About these data: all values are estimated by a machine-learned model of the named method and are neither calculated nor measured. Some random noise has been added.

Question: For a single Ge vacancy adjacent to a single Au atom replacing Si in SiGe, ordered as zinc blende (the real alloy is random), what is the binding energy (drop in energy from two distant neutral defects to one neutral pair) in ML-predicted HSE06? Answer: 1.4 eV.
For a system consisting of the dopant-decorated vacancy In4V in silicon after capturing the Ta_i defect (remark: all defects neutral), the ML-predicted HSE06 incremental interstitial binding energy is about 1.54 eV.
Question: For Si containing Re occupying one Si site and Mn occupying one Si site as nearest neighbours, what is the pair binding strength (energy by which the neutral pair lies below its separate neutral constituents) in ML-predicted HSE06? Answer: about 1.6 eV.
For one Cd atom in place of a host Ge atom directly beside one Ag atom in place of a host Ge atom in SiGe (F-43m), ML-predicted HSE06 gives the binding energy (separated minus paired, all defects neutral) as 0.7 eV.
Q: What is the ML-predicted HSE06 full dissociation energy (cost of separating the cluster into a vacancy and individual dopants, all neutral) for a dopant-vacancy complex of composition Bi3SnV in germanium? A: 5.53 eV.
In the case of a complex of one vacancy and one Al and three In on adjoining lattice sites in silicon, the overall cluster binding energy (all species neutral, positive when more stable than the fully separated parts) from ML-predicted HSE06 is about 6.26 eV.
According to ML-predicted HSE06, the pair binding energy (energy of the isolated neutral defects minus that of the neutral pair) for the 1NN complex of the O interstitial with the Li interstitial in SiGe, ordered as zinc blende (the real alloy is random) equals about 0.55 eV.
Evaluating the incremental interstitial binding energy for the Ni interstitial added to a vacant site bordered by two N in substitutional positions in germanium (remark: all defects neutral) with ML-predicted HSE06 gives 2.0 eV.
For a system consisting of the complex formed when an interstitial Al atom joins a complex of one vacancy and two In on adjoining lattice sites in Si (Fd-3m), the ML-predicted HSE06 interstitial binding energy (relative to the existing neutral cluster and a distant neutral interstitial, positive if bound) is 3.7 eV.
Property: neutral-pair binding energy (positive when the pair is more stable than its separate neutral parts); system: the 1NN complex of Ga occupying one Ge site with Re substituting for Ge in germanium; ML-predicted HSE06 value: -0.1 eV.
[ML-predicted HSE06] The defect-pair binding energy (all species neutral, positive for attraction) for Na on the Ge sublattice paired with one F atom in an interstitial position at nearest-neighbour distance in SiGe is 2.4 eV.
Checked the ML-predicted HSE06 interstitial trapping energy (energy before capture minus energy after, neutral charge states throughout) for an extra Pd atom between lattice sites held at a monovacancy with one As substituted in its first shell in germanium and got about 3.0 eV.
With ML-predicted HSE06, the pair binding strength (energy by which the neutral pair lies below its separate neutral constituents) for a single O atom replacing Si in the first coordination shell of Ta on a host lattice site in silicon is 2.6 eV.
The trap binding energy (last interstitial only, all species neutral, positive if trapped) obtained with ML-predicted HSE06 for the complex formed when the S interstitial joins a vacant site bordered by one Sb in substitutional positions in silicon is about 4.74 eV.
For the first-neighbour pair formed by an extra Co atom between lattice sites and N occupying one Si site in SiGe, ordered as zinc blende (the real alloy is random), we find the ML-predicted HSE06 defect-pair binding energy (all species neutral, positive for attraction) to be about 1.2 eV.
ML-predicted HSE06 predicts the pair dissociation energy (energy needed to split the neutral pair into isolated neutral defects) for a single Ru interstitial and Bi on a host lattice site side by side in Si to be 0.22 eV.
Entry for the Li_i defect bound to a cluster of two Bi substituted next to a vacancy in Si (Fd-3m): ML-predicted HSE06 trap binding energy (last interstitial only, all species neutral, positive if trapped) = about 1.6 eV.
